Properties predicted by machine learning (not first-principles results).

ML-r2SCAN+rVV10 run on trigonal CsLiZrBr6 [P-31c] finished: basal-plane hole effective mass = 10.7 m0